Output of a DFT surrogate for possibly hypothetical materials.

When Be migration by the interstitial mechanism in BeSe (F-43m) (charge: 2, path: the easiest) is calculated with ML-r2SCAN on a learned potential's paths, the barrier height for migration is 0.6 eV. We ran ML-r2SCAN on a learned potential's paths on Mg migration by the vacancy mechanism in BaMg2Pt2 (I4/mmm) (path: the easiest) and found that its barrier height for migration is 1.3 eV. When Te hopping between interstitial positions in AsTeO4Br (P6_3cm, #185) (ion charge: 2, path: the easiest) is calculated with ML-r2SCAN+rVV10 on a learned potential's paths, the barrier height for migration is 0.7 eV. When Cl migration by the interstitial mechanism in Tb5O4(HfO3)2Cl3 (C2/m) (charge: -1, path: the easiest) is calculated with ML-HSE06 on a learned potential's paths, the barrier height for migration is 0.7 eV. When Al migration by the vacancy mechanism in AlIn2As2P (Pnma) (charge: 3, path: the easiest) is calculated with ML-HSE06 on a learned potential's paths, the barrier height for migration is 2.0 eV. We ran ML-r2SCAN on a learned potential's paths on Sr migration by the vacancy mechanism in Sr2Ta2Se7 (Cmc21) (charge: 2, path: the easiest) and found that its barrier height for migration is 1.1 eV. When V_Lu migration in Lu2S3 (Fddd, #70) (ion charge: 3, path: the easiest) is calculated with ML-r2SCAN on a learned potential's paths, the barrier height for migration is 1.4 eV. We ran ML-r2SCAN on a learned potential's paths on Hf hopping between interstitial positions in HfTaMo2C4 (Pnnm, #58) (path: the easiest) and found that its barrier height for migration is 1.2 eV.